Machine-learning estimates, not calculations

Task: estimate the surrogate HSE06 result for diffusing Cd interstitials in charge state +1 in polar orthorhombic HfO2.
Answer: migration energy 1.57 eV

Q: What does surrogate HSE06 give for vacancy-mediated Br diffusion in Ga2O3 (C2/m) (β-phase, on O's site, paired with a vacancy of O, charge +3)?
A: The migration barrier is 2.45 eV.

Task: estimate the ML-predicted HSE06 result for Al interstitial, q = +1 in InP (zinc-blende).
Answer: migration barrier 1.23 eV

Task: estimate the ML-predicted HSE06 result for Te(i) [0] in zinc-blende GaAs.
Answer: migration enthalpy 0.96 eV

Task: estimate the ML-estimated HSE06 result for the Ti_Si-V_Si pair, q = -2 in Si (Fd-3m) (diamond-cubic).
Answer: activation energy for migration 1.87 eV

Q: What does ML-HSE06 give for S(Si) diffusing via V(Si), q = +2 in 4H-SiC?
A: The long-range migration barrier is 6.46 eV.

Q: What does estimated r2SCAN give for Te on interstitial sites, q = 0 in SiO2 (P3221) (α-quartz)?
A: The diffusion barrier is 0.52 eV.

Task: estimate the ML-predicted r2SCAN result for the +2 state of C(i) in rutile GeO2.
Answer: migration barrier 1.58 eV

Task: estimate the ML-predicted HSE06 result for Ni atom at an interstitial site with charge +2 in SiGe (ordered zinc-blende).
Answer: energy barrier for diffusion (excluding formation) 0.68 eV

Q: What does ML-predicted r2SCAN give for K hopping via vacancies in MgO (Fm-3m) (rock-salt, on Mg's site, paired with a vacancy of Mg, charge -3)?
A: The migration energy is 2.32 eV.

Task: estimate the estimated r2SCAN result for diffusing Nb interstitials with charge +2 in zinc-blende AlAs.
Answer: migration enthalpy 1.95 eV

Task: estimate the ML-HSE06 result for the +2 state of mobile interstitial Ru in Al2O3 (θ-phase).
Answer: energy barrier for diffusion (excluding formation) 1.45 eV

Q: What does ML-estimated HSE06 give for As on interstitial sites carrying total charge +5 in zircon, ZrSiO4?
A: The rate-limiting migration barrier is 1.52 eV.

Task: estimate the estimated r2SCAN result for mobile interstitial S with charge -2 in bixbyite Y2O3.
Answer: hopping barrier for long-range diffusion 1.71 eV

Task: estimate the ML-r2SCAN result for C_O with a neighbouring V_O in charge state -2 in Sc2O3 (bixbyite).
Answer: migration barrier 2.91 eV

Task: estimate the estimated HSE06 result for vacancy-assisted Ga on Zr sites (with V_Zr) [-5] in tetragonal ZrO2.
Answer: hopping barrier for long-range diffusion 2.64 eV

Q: What does surrogate r2SCAN give for F interstitial with charge +1 in GaN (P63mc) (wurtzite)?
A: The migration barrier is 1.78 eV.

Q: What does estimated HSE06 give for interstitially diffusing Cl in charge state +3 in ZnS (F-43m) (zinc-blende)?
A: The migration energy is 1.38 eV.

Q: What does ML-r2SCAN give for Te_Zr + V_Zr complex in rock-salt ZrN?
A: The migration energy is 3.76 eV.

Q: What does ML-HSE06 give for Cu_int carrying total charge 0 in zinc-blende GaSb?
A: The migration barrier is 0.25 eV.

Task: estimate the surrogate r2SCAN result for Ru interstitial, q = +4 in MoS2 (bulk 2H).
Answer: hopping barrier for long-range diffusion 1.45 eV

Task: estimate the ML-predicted r2SCAN result for Nb(i)^0 in β-Si3N4.
Answer: migration barrier 0.96 eV

Q: What does ML-predicted r2SCAN give for Zr(i) in the +4 charge state in fluorite CaF2?
A: The rate-limiting migration barrier is 2.98 eV.

Q: What does ML-estimated r2SCAN give for the interstitial O atom in TiSi2 (C54)?
A: The rate-limiting migration barrier is 1.15 eV.

Q: What does surrogate r2SCAN give for the Ta_Al–V_Al complex carrying total charge -1 in AlN (P63mc) (wurtzite)?
A: The migration barrier is 3.02 eV.

Task: estimate the ML-estimated r2SCAN result for Fe in interstitial configuration carrying total charge 0 in Y3Al5O12 (garnet).
Answer: rate-limiting migration barrier 0.52 eV

Q: What does ML-HSE06 give for Ru on interstitial sites in the +1 charge state in YOF (R-3m) (rhombohedral)?
A: The rate-limiting migration barrier is 1.54 eV.

Q: What does ML-estimated r2SCAN give for migration of interstitial Mo in LaAlO3 (R-3c) (rhombohedral, charge +3)?
A: The kinetic barrier to long-range diffusion is 2.15 eV.

Task: estimate the ML-estimated r2SCAN result for vacancy-assisted C on O sites (with V_O), q = -2 in SnO (tetragonal).
Answer: rate-limiting migration barrier 2.49 eV

Q: What does ML-estimated r2SCAN give for Ni_Al with a neighbouring V_Al in Al (Fm-3m) (fcc)?
A: The migration barrier is 0.9 eV.

Task: estimate the ML-estimated r2SCAN result for Zr_C bound to a nearest-neighbour C vacancy in rock-salt TiC.
Answer: kinetic barrier to long-range diffusion 4.95 eV

Q: What does surrogate r2SCAN give for interstitial Fe in charge state 0 in rutile SnO2?
A: The migration barrier is 0.4 eV.